* Zn$_x$Mg$_{1-x}$Se (x = 0.8125)/GaAs$_{1-x}$P$_x$ (x = 0.1875) heterostructure, pseudomorphic on GaAs(110): ML-HSE06 + spin-orbit coupling (remark: this method failed a lab check) band offset VBM(Zn$_{0.8125}$Mg$_{0.1875}$Se) − VBM(GaAs$_{0.8125}$P$_{0.1875}$) -1.0 eV
* rhombohedral Ti$_2$Zn$_2$N in R-3m: ML-r2SCAN resistivity ρ at 300 K 30 μΩ·cm
* Co on Si(001): ML-r2SCAN γ$_{int}$ 0.7 J m⁻²
* rhombohedral AgSmS$_2$ (10-14) surface in R-3m: ML-r2SCAN E$_{surf}$ 0.4 J m⁻²
* amorphous antimony-sulfur (36 at.% Sb and 64 at.% S): an ML model of a learned potential volumetric mass density 3.9 g/cc
* a-Ti$_{14.5}$In$_{11.5}$Al$_{11.1}$O$_{62.9}$: ML-r²SCAN+rVV10 (remark: a learned potential made the glass) formation energy per atom -2.9 eV/atom
* a-Al$_{28.7}$Mg$_{15.5}$O$_{50.2}$N$_{5.6}$: an ML model of a learned potential volumetric mass density 2.9 g/cc
* monoclinic NiSeO$_4$ (nickel selenate) in C2/c, $\mathrm{O_{i}}$: ML-r²SCAN with HSE06 band edges (remark: further charges may be stable) acceptor level (1-/0) above E$_v$ 2.7 eV
* Cu$_2$ZnSnSe$_4$(100) on a Cu$_2$CdSnS$_4$(001) substrate: ML-r²SCAN+rVV10 with HSE06 band edges band offset VBM(Cu$_2$ZnSnSe$_4$) − VBM(Cu$_2$CdSnS$_4$) -0.2 eV
* tetragonal YMg$_8$Pd$_4$ in I4/mmm: ML-r2SCAN plasma frequency 4.7 eV
* amorphous Ge18Se56S26: ML-r²SCAN+rVV10 (remark: a learned potential made the glass) volumetric mass density 3.6 g/cc
* ThNbN3 in Ibca, (111) surface: ML-r2SCAN E$_{vac}$ − E$_{VBM}$ 4.7 eV
* Ba$_x$Pb$_{1-x}$TiO$_3$ (x = 0.5)/SrHf$_x$Ti$_{1-x}$O$_3$ (x = 0.75) heterostructure, pseudomorphic on SrTiO$_3$(001): an ML model of a dielectric-dependent hybrid + spin-orbit coupling (remark: this method failed a lab check) band offset VBM(Ba$_{0.5}$Pb$_{0.5}$TiO$_3$) − VBM(SrHf$_{0.75}$Ti$_{0.25}$O$_3$) 1.3 eV
* In0.25Ga0.75As0.3125Sb0.6875/In0.25Al0.75Sb on In0.25Al0.75Sb(110): ML-HSE06 + spin-orbit coupling (remark: this method failed a lab check) band offset VBM(In$_{0.25}$Ga$_{0.75}$As$_{0.3125}$Sb$_{0.6875}$) − VBM(In$_{0.25}$Al$_{0.75}$Sb) 0.3 eV
* amorphous La84Zr13Al3 oxide: ML-r²SCAN with HSE06's shift (remark: a learned potential made the glass; this method failed a lab check) predicted Tauc optical gap 5.0 eV
* omega-hafnium, gold dissolved at low concentration: ML-r2SCAN impurity solution energy relative to its pure element -0.5 eV